Estimates for ideal, clean interfaces

Task: estimate the ML-r²SCAN+rVV10 result for ZrC (100) [Fm-3m] deposited on TiO2 (100) [P42/mnm] (remark: this method failed a lab check: work of separation).
Answer: work of separation W_sep 0.81 J/m2

Q: What does ML-r²SCAN+rVV10 give for C (100) [Fd-3m] deposited on CsCl (100) [Pm-3m]?
A: The work of separation W_sep is 0.59 J/m2.

Q: What does ML-r²SCAN+rVV10 give for Fe3O4 (110) [Fd-3m] deposited on B6P (10-11) [R-3m] (remark: this method failed a lab check: work of separation)?
A: The work of separation W_sep is 2.2 J/m2.

Q: What does ML-r²SCAN+rVV10 give for TaAs (101) [I41md] deposited on CaCN2 (11-20) [R-3m] (remark: this method failed a lab check: work of separation)?
A: The work of separation W_sep is 0.81 J/m2.

Task: estimate the ML-r²SCAN+rVV10 result for BaAg5 (11-21) [P6/mmm] deposited on CrB (021) [Cmcm].
Answer: work of separation W_sep 2.36 J/m2

Task: estimate the ML-r²SCAN+rVV10 result for CuI (10-10) [P63mc] deposited on Ba2PbO4 (112) [I4/mmm].
Answer: work of separation W_sep 0.66 J/m2

Q: What does ML-r²SCAN+rVV10 give for TmAu (100) [Pm-3m] deposited on Be (0001) [P63/mmc]?
A: The work of separation W_sep is 2.9 J/m2.

Task: estimate the ML-r²SCAN+rVV10 result for Mg (0001) [P63/mmc] deposited on BaMg2P2 (0001) [P-3m1] (remark: this method failed a lab check: work of separation).
Answer: work of separation W_sep 0.68 J/m2

Q: What does ML-r²SCAN+rVV10 give for Fm-3m Pd(100) on F-43m LiZnN(100) (remark: this method failed a lab check: work of separation)?
A: The work of separation W_sep is 2.07 J/m2.

Task: estimate the ML-r²SCAN+rVV10 result for P6/mmm HfB2(0001) on R-3m NaRhO2(0001) (remark: this method failed a lab check: work of separation).
Answer: work of separation W_sep 1.34 J/m2

Task: estimate the ML-r²SCAN+rVV10 result for P4/mcc NbTe4(111) on Pmmn TaNi3(010).
Answer: work of separation W_sep 3.14 J/m2

Q: What does ML-r²SCAN+rVV10 give for Hf5Te4 (100) [I4/m] deposited on TiN (100) [Fm-3m]?
A: The work of separation W_sep is 0.56 J/m2.

Task: estimate the ML-r²SCAN+rVV10 result for CsPbF3 (110) [Pm-3m] deposited on AlAs (110) [F-43m].
Answer: work of separation W_sep 1 J/m2

Task: estimate the ML-r²SCAN+rVV10 result for Ga (111) [Cmce] deposited on WSe2 (0001) [P63/mmc] (remark: this method failed a lab check: work of separation).
Answer: work of separation W_sep 0.47 J/m2

Task: estimate the ML-r²SCAN+rVV10 result for N-terminated MoN (11−20) covered by Zn (0001) (remark: this method has passed no lab check, and failed one on pairs that react).
Answer: work of separation W_sep 0.8 J/m2

Q: What does ML-r²SCAN+rVV10 give for P213 RhSi(100) on Fm-3m Pd(110)?
A: The work of separation W_sep is 3.61 J/m2.